Q: What does ML-r2SCAN+rVV10 give for P-3m1 Ni2In3(0001) on Fm-3m TiC(100) (remark: this method failed a lab check)?
A: The work of separation (WoS) is 1.8 J/m2.

Task: estimate the ML-r2SCAN+rVV10 result for Sr₂SnS₄(100) deposited on BiSe₂(100) (remark: this method failed a lab check).
Answer: work of separation (WoS) 0.6 J/m2

Q: What does ML-r2SCAN+rVV10 give for Fm-3m Al(100) on P-4m2 CdZnTe2(100) [zincblende (110)] (remark: this method failed a lab check)?
A: The work of separation (WoS) is 0.6 J/m2.

Q: What does ML-r2SCAN+rVV10 give for trigonal GeO₂(101̄1) deposited on LaMg(111), lattice match 2 (remark: this method failed a lab check)?
A: The work of separation (WoS) is 3.7 J/m2.

Task: estimate the ML-r2SCAN+rVV10 result for ZnO(0001)B deposited on CaO(100) (remark: this method failed a lab check).
Answer: work of separation (WoS) 1.4 J/m2

Task: estimate the ML-r2SCAN+rVV10 result for Im-3m Ta(100) on P63/mmc ZrNi3(10-11) (remark: this method failed a lab check).
Answer: work of separation (WoS) 4.9 J/m2

Q: What does ML-r2SCAN+rVV10 give for I-42d AgAlTe2(110) on R-3c InF3(11-20) (remark: this method failed a lab check)?
A: The work of separation (WoS) is 1.2 J/m2.

Task: estimate the ML-r2SCAN+rVV10 result for GaAs(110) deposited on HgCdO₂(111̄) (remark: this method failed a lab check).
Answer: work of separation (WoS) 0.9 J/m2